Estimates, from a fitted model

ML-estimated thermal conductivity [W/(m K)]
Ba₇In₆Li₂Se₁₉Si, 0.62
MnSBi (P4/nmm), 2.6
Sr₃Fe₅Si₄SO₁₅, 2.0
Li₄SnCl₆ (#167), 0.75
EuSb₁₂Ir₃Ru, 1.9
SbF₅ (antimony pentafluoride), 2.6
BaGeTe₃, 0.58
NiGe₃P₄, 9
ZnCl, 2.8
Ca₃Nd₂B₄O₁₂, 2.3
ScCuSb, 15
KY(MoO₄)₂ (#15), 3.1
InAs₀.₅₂P₀.₄₈, 18
Nb₀.₅Pb₀.₅Se₂, 0.9
Sr₄B₃BiO₁₀, 1.2
TmPRu, 12